Estimates, from a fitted model

Columns: ML-estimated highest Raman-active frequency [cm⁻¹]; ML-estimated thermal conductivity [W/(m K)]
In2CoAgO5 657 5.1
Ta0.9Mo0.1 189 36
F4Se 756 1.3
PdYS3 (Pnma, No. 62) 383 3.7
SbTeN 589 3.5
GdInTeO6 697 5.4
CsSc3F10 580 2.6
LiNiZn2 385 120
BaH2CuV2O8 1928 1.6
Cr3TmB4O12 1333 7.2
Na2CdSi3Se8 479 0.79
EuAgO0.04As0.96 190 1.5
In2I3N 551 1.2
CaYO3 636 4.5
Ti2ClO4 874 3.3
AlF2.62O0.49H0.4508Tl0.0392 (R-3c, No. 167) 1652 4.2
Al0.55Sc0.45N 780 12
La2Pb2S7 352 0.8
Au2Re2Sc2C (C2/m, No. 12) 553 11
Ge3Ni2 277 34
Sr4Ca3HgMo6O26 913 1.9
Ba2Bi2Te5Pb2O14 661 0.9
FePSe2.85S0.15 533 4.1
CuCClN 1982 1.4